Surrogate-model predictions

We ran estimated HSE06 on a Co atom at an interstitial site beside substitutional Se on the Si sublattice in diamond cubic Si [Fd-3m] and found that its binding energy when E_F lies at the valence band's top is -0.76 eV. When a Be vacancy beside C substituting for Be in wurtzite BeO [P63mc] is calculated with estimated HSE06, the binding energy for all-neutral constituents is 9.19 eV. We ran surrogate HSE06 on the F_i-Ni_i pair in SiGe, ordered as zinc blende (the real alloy is random) and found that its binding energy (positive if they attract) (Fermi level at mid-gap) is 0.26 eV. When Ca on Zn's site next to In on Zn's site in wurtzite ZnO is calculated with surrogate HSE06, the binding energy (positive if they attract) (Ca_Zn(0) + In_Zn(+1) → Ca_Zn–In_Zn(+1)) is 0.01 eV. We ran ML-estimated HSE06 on K on Zr's site next to Y on Hf's site in HfZrO4 [Pc] (an ordered alloy) and found that its binding energy, neutral complex from neutral partners is 0.73 eV. We ran surrogate HSE06 on the Br_Te-Mn_Cd complex in zinc-blende CdTe (remark: shallow levels aren't counted) and found that its transition level above valence band (+1/0) is 0.86 eV. When the nearest-neighbour configuration of substitutional Hf on the Ga site and an empty Ga lattice site in wurtzite GaN [P63mc] is calculated with estimated HSE06, the energy gain upon Hf_Ga(+1) + v_Ga(0) → Hf_Ga–v_Ga(+1) is 0.41 eV. When a complex of S at an O site and the O vacancy in HfSiO4 [I41/amd] is calculated with ML-predicted HSE06 (remark: shallow levels aren't counted), the +6/+4 thermodynamic level below the CBM is 7.09 eV.